# Predictions of a model fitted to DFT for known or invented materials (not calculations)

the (110) Ni₂Si₃O₈ surface (Pmn2₁) was studied in ML-r2SCAN+U+rVV10, where its ionisation energy equals 7.14 eV. the (111) HgBaS₂ surface (Pa3̄) was studied in ML-r²SCAN, where its ionisation energy equals 5.11 eV. the (110) InLu₃S₆ surface (Cmc2₁) was studied in ML-r2SCAN+rVV10, where its ionisation energy equals 6.06 eV. The (100) surface of MgBi2Te4 (Pnma) was studied in ML-r²SCAN, where its ionisation energy equals 5.21 eV. Within ML-r²SCAN, the (101̄4) facet of potassium lutetium sulfide (KLuS₂) (R3̄m) is found to have an ionisation energy of 4.94 eV. Within ML-r²SCAN, the (102) surface of CsNpSe2 (P21/c) is found to have an ionisation energy of 3.04 eV. Within ML-r2SCAN+rVV10, the (0001) Ag₂Se₃I₂ surface (R3̄m) is found to have an ionisation energy of 5.79 eV. Within ML-r²SCAN, the (101̄2) AlSmSF₄ surface (P6₃/mmc) (remark: 4f levels left out) is found to have an ionisation energy of 6.19 eV. Within ML-r2SCAN+rVV10, the (110) Cu₃PSe₂O₂ surface (Pmn2₁) is found to have an ionisation energy of 5.06 eV. Within ML-r²SCAN, the (100) Zr₃Ca₅Ge₇TeO₂₈ surface (P2/m) is found to have an ionisation energy of 6.47 eV. Within ML-r2SCAN+rVV10, the (101̄1) ZrHf₃S₈ surface (R3̄m) is found to have an ionisation energy of 6.33 eV. Within ML-r²SCAN, the (100) surface of P3TeO9 (Cc) is found to have an ionisation energy of 7.00 eV. the (101) LiYCs₂Cl₆ surface (I4̄m2) was studied in ML-r²SCAN, where its ionisation energy equals 6.88 eV. Within ML-r2SCAN+rVV10, the (01-15) surface of MoK4Se5 (R3m) is found to have an ionisation energy of 3.87 eV. Within ML-r²SCAN, the (110) GaZnAsTe surface (Pmn2₁) is found to have an ionisation energy of 5.26 eV. The (201) surface of CdBeSe2 (P-4m2) was studied in ML-r2SCAN+rVV10, where its ionisation energy equals 6.00 eV. the (130) Ca₃SbPO₈ surface (C2) was studied in ML-r²SCAN, where its ionisation energy equals 5.47 eV. Within ML-r2SCAN+rVV10, the (021) surface of As8P4O27 (P2/c) is found to have an ionisation energy of 7.79 eV. the (111) Li₁₀Ba₃Te₇S surface (P222) was studied in ML-r²SCAN, where its ionisation energy equals 4.54 eV. the (112̄3) Si₃B₃O₉N surface (R32) was studied in ML-r²SCAN, where its ionisation energy equals 6.99 eV. Within ML-r²SCAN, the (110) GaInSe₂S surface (P1) is found to have an ionisation energy of 6.27 eV. Within ML-r2SCAN+U, the (421̄) TiCuNa₂O₄ surface (C2/c) is found to have an ionisation energy of 4.60 eV. Within ML-r²SCAN, the (111) Rh₂MgO₄ surface (Pnma) is found to have an ionisation energy of 4.86 eV. Within ML-r²SCAN, the (101) Cd₃HgS₄ surface (I4̄2m) is found to have an ionisation energy of 6.13 eV.